Crystal, Method, Interface energy [J/m²]
TaPd3 on CdSe(10-10), ML-r²SCAN, 0.80
HfPd3 on GaAs(001), ML-r²SCAN, 1.18
TiC on top of H-terminated diamond (110), ML-r²SCAN, 1.07
CrB2 on CdTe(110), ML-r²SCAN, 1.81
CaAl2 on top of InAlP2 (001), ML-r²SCAN, -0.25
V3Pt on top of 4H-SiC (0001), ML-r²SCAN, 1.76
Sb on InGaP2(110), ML-r²SCAN, 0.54
Au2Ga on top of GaN (000-1), ML-r²SCAN, 0.95
Mo3Ga on top of SiGe (110), ML-r²SCAN, 1.21
AuPb2 on top of 3C-SiC (110), ML-r²SCAN, 2.26
Rh2Si on top of 4H-SiC (0001), ML-r²SCAN, 1.39
RhTe on top of ZnTe (110), ML-r²SCAN, 0.56